Machine-learning estimates, not calculations

According to ML-HSE06, Sc at the Si position complexed with Mn at the Si position in 4H-carborundum (remark: shallow levels aren't counted) has a charge-state transition level (0/-) referenced to the VBM of 1.41 eV.
At the ML-HSE06 level, a native O interstitial complexed with an interstitial Be atom in o-hafnium(IV) oxide (Pca21) (remark: shallow levels aren't counted) shows a charge-state transition level (3+/2+) referenced to the VBM of 0.39 eV.
At the ML-HSE06 level, a native N interstitial complexed with an interstitial Cu atom in wurtzite gallium mononitride (P63mc) (remark: shallow levels aren't counted) shows a charge-state transition level (+/0) referenced to the VBM of 1.8 eV.
According to ML-predicted HSE06, an interstitial Cr atom complexed with Be at the Ga position in monoclinic gallium sesquioxide (remark: shallow levels aren't counted) has a charge-state transition level (3+/2+) referenced to the VBM of 0.51 eV.